Surrogate-model predictions for real and hypothetical materials.

ML-r2SCAN+U+rVV10 gives Mn2IBrCl2 in R3m, rhombohedral a m_h* of 1.44 mₑ.